Estimated by a model fitted to DFT

YGe(001)/Mg(0001) stack by ML-estimated r2SCAN+rVV10 => interfacial work of separation 1.39 J m⁻²
LaZn$_5$(0001)/HfIr$_3$(110) stack by ML-estimated r2SCAN+rVV10 => interfacial work of separation 4.2 J m⁻²
Li(110) on Si-terminated W5Si3-type Mo$_5$Si$_3$(110) by ML-estimated r2SCAN+rVV10 (remark: this method has passed no lab check, and failed one on pairs that react) => interfacial work of separation 2.13 J m⁻²
R-3m HgIn(10-14) on Pa-3 PdAs2(100) by ML-estimated r2SCAN+rVV10 => interfacial work of separation 1.38 J m⁻²
NbIr$_3$(111)/NbRh$_3$(110) stack by ML-estimated r2SCAN+rVV10 => interfacial work of separation 4.56 J m⁻²
Pm-3m SrMg(110) on Pnma PdGe(101) by ML-estimated r2SCAN+rVV10 => interfacial work of separation 2.05 J m⁻²
Pt$_2$Si$_3$(0001)/Ir(100) stack by ML-estimated r2SCAN+rVV10 => interfacial work of separation 4.65 J m⁻²
Mn$_2$Au(001)/HfO$_2$(001) [Pbca] stack by ML-estimated r2SCAN+rVV10 (remark: this method failed a lab check: work of separation) => interfacial work of separation 1.7 J m⁻²
F-43m TiPtGe(100) on Pm-3m BaSnO3(100) by ML-estimated r2SCAN+rVV10 => interfacial work of separation 2.16 J m⁻²
V$_3$Si(100)/Li$_2$ZrF$_6$(10$\bar{1}$0) stack by ML-estimated r2SCAN+rVV10 (remark: this method failed a lab check: work of separation) => interfacial work of separation 0.77 J m⁻²
Tc(0001)/In(001) stack by ML-estimated r2SCAN+rVV10 => interfacial work of separation 2.69 J m⁻²
Ir(111)/AgScSe$_2$(10$\bar{1}$2) stack by ML-estimated r2SCAN+rVV10 (remark: this method failed a lab check: work of separation) => interfacial work of separation 1.87 J m⁻²
CuPd(110) on LaScO3(100) (orthorhombic perovskite structure) by ML-estimated r2SCAN+rVV10 (remark: this method failed a lab check: a work of adhesion's change between two substrates) => interfacial work of separation 1.34 J m⁻²
Im-3m Mo(110) on P6/mmm NdGa2(10-11) by ML-estimated r2SCAN+rVV10 => interfacial work of separation 3.43 J m⁻²
P63/mcm Zr5Al3C(10-10) on I-42d CuInSe2(110) by ML-estimated r2SCAN+rVV10 (remark: this method failed a lab check: work of separation) => interfacial work of separation 2.06 J m⁻²
Pt(110)/GaF$_3$(01$\bar{1}$2) stack by ML-estimated r2SCAN+rVV10 (remark: this method failed a lab check: work of separation) => interfacial work of separation 0.65 J m⁻²
Sn(100)/CdAs$_2$(110) stack by ML-estimated r2SCAN+rVV10 (remark: this method failed a lab check: work of separation) => interfacial work of separation 0.81 J m⁻²
Sr(001) on TiAl-terminated antiperovskite-type Ti$_3$AlC(111) by ML-estimated r2SCAN+rVV10 (remark: this method has passed no lab check, and failed one on pairs that react) => interfacial work of separation 1.68 J m⁻²
ZrRu(110)/Ni(100) stack by ML-estimated r2SCAN+rVV10 => interfacial work of separation 4.49 J m⁻²
I4/mmm KrF2(101) on P-3m1 Pr2O2S(01-11) by ML-estimated r2SCAN+rVV10 => interfacial work of separation 2.42 J m⁻²
Tl(0001) on Hf-ended SrHfO3(010) (orthorhombic perovskite structure) by ML-estimated r2SCAN+rVV10 (remark: this method failed a lab check: a work of adhesion's change between two substrates) => interfacial work of separation 0.63 J m⁻²
Fm-3m Ac(111) on R-3m CdCN2(01-12) by ML-estimated r2SCAN+rVV10 (remark: this method failed a lab check: work of separation) => interfacial work of separation 1.26 J m⁻²
Ta$_2$Se(001)/Zr$_2$InN(0001) stack by ML-estimated r2SCAN+rVV10 => interfacial work of separation 1.97 J m⁻²
K(110) on ZrO$_2$(100) (polar orthorhombic hafnia type) by ML-estimated r2SCAN+rVV10 (remark: this method failed a lab check: a work of adhesion's change between two substrates) => interfacial work of separation 0.76 J m⁻²
InAs(110)/RbTbSe$_2$(10$\bar{1}$4) stack by ML-estimated r2SCAN+rVV10 => interfacial work of separation 0.42 J m⁻²
TiN(100)/V$_5$Si$_3$(101) stack by ML-estimated r2SCAN+rVV10 => interfacial work of separation 2.26 J m⁻²
TiTe$_2$(0001)/SnO$_2$(110) stack by ML-estimated r2SCAN+rVV10 (remark: this method failed a lab check: work of separation) => interfacial work of separation 0.39 J m⁻²
TiW(110) [bcc (110)]/Mo$_3$Si(100) stack by ML-estimated r2SCAN+rVV10 => interfacial work of separation 4.77 J m⁻²
KrF$_2$(112)/SiSe$_2$(010) stack by ML-estimated r2SCAN+rVV10 => interfacial work of separation 0.23 J m⁻²
Pd$_3$Sn(110)/PbZrO$_3$(001) stack by ML-estimated r2SCAN+rVV10 (remark: this method failed a lab check: work of separation) => interfacial work of separation 1.51 J m⁻²
Cr$_3$C$_2$(100)/LaLuO$_3$(100) stack by ML-estimated r2SCAN+rVV10 (remark: this method failed a lab check: work of separation) => interfacial work of separation 2.12 J m⁻²
Pt$_2$Ge(11$\bar{2}$1)/ZrSi(010) stack by ML-estimated r2SCAN+rVV10 => interfacial work of separation 3.25 J m⁻²